Estimates for ideal, clean interfaces

ML-estimated r2SCAN+rVV10 run on cubic YMg(110) on top of cubic BAs(110) (remark: this method failed a lab check: work of separation) finished: work of separation = 2.5 J/m²
ML-estimated r2SCAN+rVV10 run on P6/mmm ZrB2(0001) on Pbam Y4C5(010) finished: work of separation = 4 J/m²
ML-estimated r2SCAN+rVV10 run on F-43m SiC(111)B on Fm-3m HfO2(111) finished: work of separation = 1.9 J/m²
ML-estimated r2SCAN+rVV10 run on cubic CoSi(100) on top of fcc Ag(100) finished: work of separation = 2.2 J/m²
ML-estimated r2SCAN+rVV10 run on tetragonal InGaAs2(100) [zincblende (110)] on top of trigonal BaZnO2(01-12) finished: work of separation = 1.1 J/m²
ML-estimated r2SCAN+rVV10 run on tetragonal BaSe3(101) on top of monoclinic Bi2O3(10-1) finished: work of separation = 0.5 J/m²
ML-estimated r2SCAN+rVV10 run on P6/mmm NbAu2(11-20) on P63/mcm Hf5Ge3(0001) finished: work of separation = 3.5 J/m²
ML-estimated r2SCAN+rVV10 run on B2 HoMg(100) on top of rhombohedral KDyS2(10-11) (remark: this method failed a lab check: work of separation) finished: work of separation = 1 J/m²
ML-estimated r2SCAN+rVV10 run on orthorhombic Mo2C(010) on top of hexagonal WC(11-20) finished: work of separation = 5.7 J/m²
ML-estimated r2SCAN+rVV10 run on cubic V3Sn(100) on top of cubic SrS(100) (remark: this method failed a lab check: work of separation) finished: work of separation = 1 J/m²
ML-estimated r2SCAN+rVV10 run on CsCl-type NdCd(110) on top of double perovskite Ca3WO6(010) (remark: this method failed a lab check: work of separation) finished: work of separation = 1.8 J/m²
ML-estimated r2SCAN+rVV10 run on Pm-3m SrMg(110) on Pm-3m Ti3AlC(110) finished: work of separation = 2.2 J/m²
ML-estimated r2SCAN+rVV10 run on P4/mbm YB4(100) on P6/mmm ThNi2(0001) finished: work of separation = 3.6 J/m²
ML-estimated r2SCAN+rVV10 run on orthorhombic Zn2SnO4(001) [spinel (100)] on top of cubic SrZrO3(110) finished: work of separation = 1.7 J/m²
ML-estimated r2SCAN+rVV10 run on β′-NbRu(111) on top of tetragonal MnAl(001) finished: work of separation = 4.4 J/m²
ML-estimated r2SCAN+rVV10 run on tetragonal Mo2B(101) on top of orthorhombic PdSi(011) finished: work of separation = 4.3 J/m²
ML-estimated r2SCAN+rVV10 run on cubic YH2(111) on top of rutile IrO2(100) finished: work of separation = 4.3 J/m²
ML-estimated r2SCAN+rVV10 run on In(101) on CaCO3(10−14) (calcite structure) (remark: this method failed a lab check: a work of adhesion's change between two substrates) finished: work of separation = 0.4 J/m²
ML-estimated r2SCAN+rVV10 run on P63/mmc Co(0001) on Pm-3m ScPt(110) finished: work of separation = 3.3 J/m²
ML-estimated r2SCAN+rVV10 run on Im-3 IrP3(100) on Pna21 BiInO3(110) finished: work of separation = 1.4 J/m²
ML-estimated r2SCAN+rVV10 run on monoclinic SrAl4O7(110) on top of M'-GdTaO4(010) finished: work of separation = 1.6 J/m²
ML-estimated r2SCAN+rVV10 run on fcc Cu(111) on top of cubic BP(110) (remark: this method failed a lab check: work of separation) finished: work of separation = 2.4 J/m²
ML-estimated r2SCAN+rVV10 run on Ni(111) deposited on Y2Si2O7(111) (remark: this method failed a lab check: a work of adhesion's change between two substrates) finished: work of separation = 1 J/m²
ML-estimated r2SCAN+rVV10 run on trigonal SnS2(0001) on top of hexagonal ZnS(0001)A finished: work of separation = 0.3 J/m²
ML-estimated r2SCAN+rVV10 run on monoclinic Ta6S(100) on top of orthorhombic YGe(001) finished: work of separation = 2.2 J/m²
ML-estimated r2SCAN+rVV10 run on cubic ZnSe(100) on top of orthorhombic Cs2S3(010) finished: work of separation = 0.6 J/m²
ML-estimated r2SCAN+rVV10 run on Im-3m Fe(110) on P63/mmc Mg(0001) finished: work of separation = 2.6 J/m²
ML-estimated r2SCAN+rVV10 run on orthorhombic IrGe(011) on top of hexagonal WC(11-20) finished: work of separation = 3.5 J/m²
ML-estimated r2SCAN+rVV10 run on δ-NbN(100) on top of cubic HfO2(111) (remark: this method failed a lab check: work of separation) finished: work of separation = 1.5 J/m²
ML-estimated r2SCAN+rVV10 run on rhombohedral Bi(01-12) on top of tetragonal MoSi2(101) finished: work of separation = 1.5 J/m²
ML-estimated r2SCAN+rVV10 run on CsCl-type YbIn(111) on top of C15 YRh2(111) finished: work of separation = 3.1 J/m²
ML-estimated r2SCAN+rVV10 run on Cd(0001) deposited on β-silicon nitride-type Si3N4(0001) (remark: this method failed its lab check) finished: work of separation = 0.9 J/m²